Estimated by a model fitted to DFT

Q: What does ML-estimated HSE06 give for the As_P-Ti_In complex in zinc-blende InP (space group F-43m) (remark: shallow levels aren't counted)?
A: The +1/0 thermodynamic level below the CBM is 0.37 eV.

Q: What does estimated HSE give for interstitial O next to interstitial vanadium (V, which isn't a vacancy) in diamond cubic Si (space group Fd-3m)?
A: The pair binding energy (EF at the VBM, positive if bound) is 0.58 eV.

Task: estimate the surrogate HSE06 result for the P_O-Co_i complex in theta-Al2O3.
Answer: binding energy with pair and constituents neutral 3.57 eV

Task: estimate the estimated HSE06 result for the Ag_Zr-Ge_Hf pair in Hf0.5Zr0.5O2 in hafnia's polar orthorhombic form, with Hf and Zr in alternate (001) planes.
Answer: pair binding energy for a Fermi level at mid-gap 0.43 eV

Q: What does estimated HSE06 give for a single N atom replacing O adjacent to the P-on-O substitution in monoclinic HfO2?
A: The neutral complex dissociation energy is 2.38 eV.

Q: What does ML-estimated HSE06 give for a complex of a Nb_Y substitution and a Si_Y substitution in cubic Y2O3?
A: The binding energy (positive if they attract) (Fermi level at the conduction band's bottom) is 0.75 eV.

Task: estimate the ML-predicted HSE06 result for the Cu interstitial and an empty C lattice site on neighbouring sites in C (space group Fd-3m) (remark: shallow levels aren't counted).
Answer: thermodynamic +1/0 level above the valence band 0.71 eV

Task: estimate the ML-estimated HSE06 result for an interstitial Cr atom and Y at a site normally held by Si on neighbouring sites in β-Si3N4 (remark: shallow levels aren't counted).
Answer: position of the -1/-2 level above the VBM 5.52 eV

Q: What does ML-HSE06 give for a Hf_Ga substitution next to a N atom at an interstitial site in wurtzite GaN (remark: shallow levels aren't counted)?
A: The +1/0 thermodynamic level (from VBM) is 1.7 eV.

Q: What does ML-estimated HSE06 give for the Hf-on-Si substitution and the Re-on-Si substitution side by side in α-quartz SiO2 (remark: shallow levels aren't counted)?
A: The ε(+3/+2) referenced to the valence band edge is 0.83 eV.

Q: What does ML-r2SCAN give for Ta atom at an interstitial site with charge 0 in SiC (space group F-43m) (3C)?
A: The migration barrier is 1.53 eV.

Q: What does surrogate HSE06 give for the nearest-neighbour configuration of Si substituting for O and an interstitial Co atom in anatase (TiO2) (remark: shallow levels aren't counted)?
A: The +3/+1 charge-state transition energy above the VBM is 2.82 eV.